All results below come from a machine-learned surrogate that estimates what the named method would give; none is a calculation or measurement. Some random noise has been added.

Question: For the Be/Ge(110) interface with substitutional Zn (remark: an idealized interface), what is the segregation energy in ML-predicted r2SCAN? Answer: -1.3 eV.
With ML-predicted r2SCAN, the segregation energy (dopant energy at the best interface site minus that inside the semiconductor) for Te at a site normally held by Si at the interface that Si(001) forms with LaB6 (remark: an idealized interface) is -2.60 eV.
Checked the ML-predicted HSE06 incremental interstitial binding energy for the defect in germanium made by adding C at an interstitial site to the dopant-decorated vacancy In4V (remark: all defects neutral) and got about 3.0 eV.
Method: ML-predicted HSE06; property: stepwise interstitial binding energy; structure: an extra Hf atom between lattice sites held at the dopant-decorated vacancy Te3V in Ge (Fd-3m) (remark: all defects neutral); value: about 1.8 eV.
Within ML-predicted r2SCAN, the energy of segregation (dopant at the optimal interface site minus dopant in the semiconductor) for N on a host lattice site at an interface site in the LaB6/Si(111) stack (remark: an idealized interface) comes to -2.31 eV.
